Surrogate-model predictions

compound & space group & case & method & remark & result \\
\hline
beta-Si3N4 & P63/m & As on N's site next to interstitial O & estimated HSE06 & shallow levels aren't counted & ε(+2/+3) − Ev 0.26 eV \\
ordered Hf0.5Zr0.5O2 & Pc, no. 7 & Fe–Ba complex (Fe_Hf–Ba_Hf), alloy with ordered site occupancy & ML-estimated HSE06 & shallow levels aren't counted & ε(0/+1) − Ev 0.67 eV \\
monoclinic HfO2 & - & Mn–Y complex (Mn_i–Y_Hf) & ML-HSE06 & shallow levels aren't counted & ε(−1/0) − Ev 3.68 eV \\
alpha-quartz SiO2 & P3221, no. 154 & Zn–Ga complex (Zn_Si–Ga_Si) & estimated HSE06 & shallow levels aren't counted & ε(−1/0) − Ev 1.8 eV \\
4H-SiC & - & N–Cu complex (N_i–Cu_i) & estimated HSE06 & shallow levels aren't counted & ε(0/+1) − Ev 1.13 eV \\
α-Al2O3 & R-3c & Fe on Al's site next to Ta on Al's site & surrogate HSE06 & shallow levels aren't counted & ε(+1/+2) − Ev 2.83 eV \\
β-Ga2O3 & C2/m & Mo on Ga's site next to a vacancy of Ga & surrogate HSE06 & shallow levels aren't counted & ε(−2/−1) − Ev 2.91 eV \\
zircon-type HfSiO4 & - & Sc–P complex (Sc_Si–P_Hf) & estimated HSE06 & shallow levels aren't counted & ε(−2/0) − Ev 4.91 eV \\